Surrogate-model predictions

At the surrogate HSE06 level, a complex of gallium at the zirconium position and tantalum at the hafnium position in ordered Hf$_{0.5}$Zr$_{0.5}$O$_2$ (space group Pc, No. 7) (an ordered alloy) (remark: shallow levels aren't counted) shows a trap level E$_t$ − E$_v$ (+/0) of 0.72 eV. According to estimated HSE06, a complex of carbon at the oxygen position and nitrogen at an interstitial site in A-type lanthanum oxide has a binding energy of the complex (neutral pair from neutral constituents, positive means attraction) of 2.35 eV. According to ML-estimated HSE06, a complex of carbon at the aluminum position and silicon at the oxygen position in alpha-alumina (space group R$\bar{3}$c, No. 167) (remark: shallow levels aren't counted) has a trap depth E$_c$ − E$_t$ (3−/4−) of 0.66 eV. At the ML-estimated HSE06 level, Mg on Hf's site next to P on O's site in monoclinic HfO2 (space group P21/c) shows a binding energy of the complex (Fermi level at the host's own trapped hole's level, positive means attraction) of 1.46 eV. At the surrogate HSE06 level, a complex of fluorine at the nitrogen position and tungsten at the gallium position in wurtzite gallium nitride (space group P6$_3$mc, No. 186) (remark: shallow levels aren't counted) shows a trap level E$_t$ − E$_v$ (2+/+) of 1.97 eV. At the ML-estimated HSE06 level, a complex of phosphorus at the silicon position and carbon at an interstitial site in hafnon (hafnium silicate) (remark: shallow levels aren't counted) shows a trap depth E$_c$ − E$_t$ (5+/3+) of 5.27 eV. At the ML-r²SCAN level, tellurium hopping between interstitial positions in aluminum nitride (space group P6$_3$mc, No. 186) (wurtzite, q = +2) shows a migration barrier of 1.48 eV. According to surrogate HSE06, a complex of arsenic at the gallium position and lithium at the gallium position in beta-gallium oxide (space group C2/m, No. 12) (remark: shallow levels aren't counted) has a trap level E$_t$ − E$_v$ (0/2−) of 3.76 eV. According to ML-estimated HSE06, Ge on C's site next to Ge on Si's site in 4H-SiC (space group P63mc) has a binding energy of the complex (neutral pair from neutral constituents, positive means attraction) of -0.1 eV. According to ML-HSE06, a complex of boron at the tin position and tantalum at the tin position in cassiterite (tin dioxide) has a binding energy of the complex (Fermi energy at the conduction band edge, positive means attraction) of 0.7 eV. At the ML-HSE06 level, C on In's site next to Hf on In's site in bixbyite In2O3 (space group Ia-3) shows a binding energy of the complex (neutral pair from neutral constituents, positive means attraction) of 0.18 eV. At the ML-r²SCAN level, Pt migration by the interstitial mechanism in InP (space group F-43m) (zinc-blende, charge +1) shows a migration barrier of 0.65 eV. At the ML-r²SCAN level, diffusion of oxygen-site silicon via oxygen vacancies in zirconia (space group P2$_1$/c, No. 14) (monoclinic, q = +2) shows a migration barrier of 2.51 eV. According to ML-estimated HSE06, a complex of fluorine at an interstitial site and iron at an interstitial site in c-silicon (remark: shallow levels aren't counted) has a trap level E$_t$ − E$_v$ (+/0) of 0.33 eV. At the ML-predicted HSE06 level, a complex of arsenic at the silicon position and phosphorus at the silicon position in β-silicon nitride (remark: shallow levels aren't counted) shows a trap level E$_t$ − E$_v$ (2+/0) of 2.59 eV. At the ML-r²SCAN level, molybdenum hopping between interstitial positions in gallium antimonide (space group F$\bar{4}$3m, No. 216) (zinc-blende, q = 0) shows a migration barrier of 0.83 eV. According to ML-predicted r²SCAN, molybdenum hopping between interstitial positions in strontium titanate (space group I4/mcm, No. 140) (tetragonal, q = +4) has a migration barrier of 2.45 eV. According to ML-predicted HSE06, a complex of chlorine at the oxygen position and potassium at an interstitial site in cuprous oxide (space group Pn$\bar{3}$m, No. 224) (remark: shallow levels aren't counted) has a trap level E$_t$ − E$_v$ (2+/0) of 0.75 eV. At the estimated HSE06 level, a complex of iron at the silicon position and sulfur at the oxygen position in α-quartz silica shows a binding energy of the complex (($\mathrm{Fe_{Si}}$–$\mathrm{S_{O}}$)′ from $\mathrm{Fe_{Si}}$′ + $\mathrm{S_{O}}^{×}$, positive means attraction) of 0.51 eV. At the ML-HSE06 level, helium hopping between interstitial positions in aluminum arsenide (space group F$\bar{4}$3m, No. 216) (zinc-blende, q = 0) shows a migration barrier of 0.89 eV. At the ML-predicted HSE06 level, a complex of an arsenic substitutional and oxygen at an interstitial site in cubic diamond (carbon) shows a binding energy of the complex (($\mathrm{As_{C}}$–$\mathrm{O_{i}}$)′ from $\mathrm{As_{C}}^{•}$ + $\mathrm{O_{i}}$′′, positive means attraction) of 2.92 eV. According to surrogate HSE06, a complex of beryllium at the boron position and chlorine at an interstitial site in h-boron nitride has a binding energy of the complex (($\mathrm{Be_{B}}$–$\mathrm{Cl_{i}}$)$^{×}$ from $\mathrm{Be_{B}}$′ + $\mathrm{Cl_{i}}^{•}$, positive means attraction) of 2.18 eV. At the ML-estimated r²SCAN level, diffusion of tungsten-site antimony via tungsten vacancies in tungsten (space group Im$\bar{3}$m, No. 229) (bcc) shows a migration barrier of 2.29 eV. At the ML-estimated HSE06 level, In on Ti's site next to interstitial C in anatase TiO2 (space group I41/amd) shows a binding energy of the complex (($\mathrm{In_{Ti}}$–$\mathrm{C_{i}}$)$^{•}$ from $\mathrm{In_{Ti}}$′ + $\mathrm{C_{i}}^{••}$, positive means attraction) of 0.48 eV. According to ML-predicted r²SCAN, iron hopping between interstitial positions in germanium (space group Fd$\bar{3}$m, No. 227) (diamond-cubic, q = +3) has a migration barrier of 0.63 eV. According to ML-HSE06, Be on In's site next to interstitial F in InGaZnO4 (space group P2/m) (an ordered alloy) (remark: shallow levels aren't counted) has a trap level E$_t$ − E$_v$ (+/0) of 0.58 eV. At the ML-predicted HSE06 level, Zr on In's site next to a vacancy of Ga in CuAu-I ordered InGaAs2 (space group P-4m2) (an ordered alloy) (remark: shallow levels aren't counted) shows a trap level E$_t$ − E$_v$ (−/2−) of 0.34 eV. According to ML-HSE06, interstitial Na next to interstitial Na in cubic BAs (space group F-43m) has a binding energy of the complex (neutral pair from neutral constituents, positive means attraction) of 0.1 eV. At the ML-HSE06 level, a complex of magnesium at the tungsten position and copper at an interstitial site in 2H-tungsten diselenide (space group P6$_3$/mmc, No. 194) shows a binding energy of the complex (($\mathrm{Mg_{W}}$–$\mathrm{Cu_{i}}$)$^{•}$ from $\mathrm{Mg_{W}}^{×}$ + $\mathrm{Cu_{i}}^{•}$, positive means attraction) of 0.51 eV.